1. Sr2CaMgSe4 (space group P2/m), (11-1) surface: ML-r2SCAN+rVV10 E_surf 0.51 J/m2
2. amorphous Ga69Se29Sn2 oxide: ML-r2SCAN+rVV10 (remark: a learned potential made the glass) gravimetric density 4.79 g/cm³
3. monoclinic Ta2Cr5W5 (space group C2/m), (001) face: ML-r²SCAN energy of adsorption of OOH (r²SCAN meta-GGA) 1.83 eV
4. In0.25Ga0.75As0.3125P0.6875/In0.6875Al0.25Ga0.0625As0.9375P0.0625, (001) orientation, at the in-plane lattice constant of GaAs: ML-HSE06 + spin-orbit coupling (remark: this method failed a lab check) conduction band offset (In0.6875Al0.25Ga0.0625As0.9375P0.0625 relative to In0.25Ga0.75As0.3125P0.6875) -0.36 eV
5. VN/4H-SiC(0001) contact: ML-r²SCAN interfacial energy 0.30 J/m2
6. Li2TaNbO6 (space group R3), Cu on Ta's site: an ML model of the study of a defect (r2SCAN, against HSE06's band edges) (remark: further charges may be stable) formation energy of the defect with the Fermi level at mid-gap, under growth conditions that favour it 1.88 eV
7. SrCaMo6O20 (space group P4/mbm): ML-r²SCAN bulk modulus B0 53 GPa
8. Si1−xGex (x = 0.71875)/Al, (001) orientation, at the in-plane lattice constant of Si0.75Ge0.25: ML-HSE06 + spin-orbit coupling (remark: this method failed a lab check) valence band offset (Si0.28125Ge0.71875 relative to Al) 0.86 eV